Estimated by a model fitted to DFT

At the surrogate r2SCAN+rVV10 level, zirconium diboride (10-11) grown on titanium disilicide (001) (Fddd) shows a work of interfacial separation of 3.23 J m-2.
According to surrogate r2SCAN+rVV10, Fm-3m Ac(111) on Cmc21 MoP2(111) has a work of interfacial separation of 2.71 J m-2.
According to surrogate r2SCAN+rVV10, tungsten disilicide (001) grown on lutetium titanate (100) (remark: this method failed a lab check: work of separation) has a work of interfacial separation of 1.73 J m-2.
According to surrogate r2SCAN+rVV10, antimony(0001) grown on Ca2PI(0001) (remark: this method failed a lab check: work of separation) has a work of interfacial separation of 0.19 J m-2.
According to surrogate r2SCAN+rVV10, MgCu2(111) grown on HgIn(11-20) has a work of interfacial separation of 2.03 J m-2.
According to surrogate r2SCAN+rVV10, Mg(0001) on ScPO4(100) (zircon structure) (remark: this method failed a lab check: a work of adhesion's change between two substrates) has a work of separation (WoS) of 0.63 J m-2.
According to surrogate r2SCAN+rVV10, TiAlN2(110) [rock salt (100)] grown on manganese aluminum (001) has a work of interfacial separation of 2.28 J m-2.
According to surrogate r2SCAN+rVV10, scandium monosilicide (111) grown on cubic tantalum nitride (100) has a work of interfacial separation of 2.32 J m-2.
According to surrogate r2SCAN+rVV10, Ta3AlC2(0001) grown on silver selenate (001) (remark: this method failed a lab check: work of separation) has a work of interfacial separation of 5.46 J m-2.
According to surrogate r2SCAN+rVV10, Cmcm Hf3AlN(010) on R-3m CaCN2(01-12) (remark: this method failed a lab check: work of separation) has a work of interfacial separation of 1.29 J m-2.
At the surrogate r2SCAN+rVV10 level, zirconium disilicide (010) grown on Ba2BiSbO6(11-20) (remark: this method failed a lab check: work of separation) shows a work of interfacial separation of 2.89 J m-2.
At the surrogate r2SCAN+rVV10 level, Fm-3m ZrN(100) on F-43m InSb(110) (remark: this method failed a lab check: work of separation) shows a work of interfacial separation of 1.06 J m-2.
According to surrogate r2SCAN+rVV10, silver gallium sulfide (103) grown on CuRhO2(11-20) has a work of interfacial separation of 1.47 J m-2.
According to surrogate r2SCAN+rVV10, strontium(10-11) grown on palladium monosilicide (111) has a work of interfacial separation of 2.04 J m-2.
According to surrogate r2SCAN+rVV10, HoHg(100) grown on zinc selenide (110) (remark: this method failed a lab check: work of separation) has a work of interfacial separation of 1.96 J m-2.
At the surrogate r2SCAN+rVV10 level, rhodium(100) grown on Pd4Se(110) shows a work of interfacial separation of 3.82 J m-2.
According to surrogate r2SCAN+rVV10, palladium monosilicide (011) grown on InGaN2(010) [wurtzite (10-10)] (remark: this method failed a lab check: work of separation) has a work of interfacial separation of 3.33 J m-2.
According to surrogate r2SCAN+rVV10, Sr(111) on LaAlO3(10−10) (rhombohedral perovskite structure) (remark: this method failed a lab check: a work of adhesion's change between two substrates) has a work of separation (WoS) of 0.94 J m-2.
At the surrogate r2SCAN+rVV10 level, iron platinum (101) grown on dicobalt boride (110) shows a work of interfacial separation of 3.7 J m-2.
According to surrogate r2SCAN+rVV10, copper(100) grown on Hf3Si2(111) has a work of interfacial separation of 3.34 J m-2.
At the surrogate r2SCAN+rVV10 level, lanthanum bismuthide (100) grown on yttrium diboride (11-20) shows a work of interfacial separation of 1.39 J m-2.
According to surrogate r2SCAN+rVV10, lanthanum yttrium oxide (100) grown on potassium telluride (110) has a work of interfacial separation of 0.94 J m-2.
According to surrogate r2SCAN+rVV10, F-43m InP(110) on R-3m KDyS2(10-14) has a work of interfacial separation of 0.59 J m-2.
At the surrogate r2SCAN+rVV10 level, SrSn(001) grown on YPt3(111) shows a work of interfacial separation of 2 J m-2.